- Ti8Mn3CrP8 [P-3m1]: ML-r2SCAN plasma frequency 1.99 eV
- Ti₂Y₂GeSi [P4mm]: ML-r2SCAN estimated band gap 0.00 eV